Rough figures, taken from calculations and perturbed at random.

The transition level ε(3−/−) measured from the VBM obtained with approximate PBE0 for a H_i-O_i pair in beta-silicon nitride (#176) (remark: the host may rearrange around H_i–O_i(-1)) is 5.78 eV.
System: Sn_Ge or Sn_Si at the Si0.5Ge0.5/Si(110) interface (sheet concentration of 0.6×10¹⁴ atoms/cm²) (remark: the alloy is an ordered stand-in); functional: approximate r²SCAN; change in the band offsets of Si0.5Ge0.5 relative to Si: about -0.01 eV.
Property: three-dimensional migration energy; system: migration of the W interstitial in cubic indium(III) oxide (#206, bixbyite, 4+ charge state) (remark: In r2SCAN a form with the displaced host atom further from the guest, or the host further rearranged, lies up to 1.2 eV below the lowest compact form; If the spin changes on the way, to 2 unpaired electrons, the barrier in r2SCAN could be as low as 1.58 eV; If the spin changes on the way, to 2 unpaired electrons, the barrier in HSE06 could be as low as 1.50 eV); approximate HSE value: about 1.93 eV.
Modelling 1L-WSeS/1L-WSe2 (remark: this method failed a lab check: barrier for holes) with approximate r2SCAN+rVV10 with HSE06 band edges, one finds that the Ev(WSe2) - Ev(WSeS) is about 0.78 eV.
